Rough figures, taken from calculations and perturbed at random

{"formula": "GaN", "case": "Ga monovacancy adjacent to In substituting for Ga (V_Ga–In_Ga)", "xc": "approximate HSE06", "remark": "In_Ga–v_Ga can rearrange into a lower defect", "transition level above valence band (-2/-3) [eV]": 2.32}
{"formula": "HfO2", "sg": "Pca21", "case": "Mg on Hf's site next to Sc on Hf's site", "xc": "approximate HSE06", "remark": "the host may rearrange around Mg_Hf–Sc_Hf(+1)", "transition level above valence band (+1/0) [eV]": 0.42}
{"formula": "AlN", "case": "Cd substituting for Al (Cd_Al)", "xc": "approximate HSE06", "transition level above valence band (0/-1) [eV]": 1.02}
{"formula": "α-Al2O3", "sg": "R-3c", "case": "C on O's site next to interstitial H", "xc": "approximate HSE06", "transition level above valence band (+3/+1) [eV]": 2.36}
{"formula": "HfZrO₄", "sg": "Pc, No. 7", "case": "W substituting for Hf adjacent to Al substituting for Zr (W_Hf–Al_Zr), ordered alloy", "xc": "approximate HSE06", "transition level above valence band (-2/-3) [eV]": 5.11}
{"formula": "CdTe", "case": "F substituting for Te (F_Te)", "xc": "approximate HSE06", "transition level above valence band (+1/-1) [eV]": 1.32}
{"formula": "ZnO", "case": "Na substituting for Zn adjacent to Mg substituting for Zn (Na_Zn–Mg_Zn)", "xc": "approximate HSE06", "remark": "a level of Mg_Zn–Na_Zn(0) may be missing", "transition level above valence band (0/-1) [eV]": -0.46}
{"formula": "4H-SiC", "case": "O interstitial adjacent to F substituting for C (Oᵢ–F_C)", "xc": "approximate HSE06", "remark": "at or just beyond a band edge in HSE06", "transition level above valence band (0/-1) [eV]": 2.64}
{"formula": "2H-WSe₂", "sg": "P6₃/mmc, No. 194", "case": "W monovacancy adjacent to O substituting for Se (V_W–O_Se)", "xc": "approximate HSE06", "transition level above valence band (0/-1) [eV]": 0.49}
{"formula": "zinc-blende SiGe", "sg": "F-43m", "case": "P on Ge's site next to interstitial O, an ordered alloy", "xc": "approximate HSE06", "transition level above valence band (+1/-1) [eV]": 0.42}
{"formula": "α-quartz SiO₂", "sg": "P3₂21, No. 154", "case": "C substituting for O adjacent to C substituting for O (C_O–C_O)", "xc": "approximate HSE06", "remark": "the host may rearrange around C_O–C_O(+2)", "transition level above valence band (+2/0) [eV]": 1.79}
{"formula": "β-Si₃N₄", "sg": "P6₃/m, No. 176", "case": "N monovacancy adjacent to Ge substituting for Si (V_N–Ge_Si)", "xc": "approximate HSE06", "transition level above valence band (+1/0) [eV]": 2.8}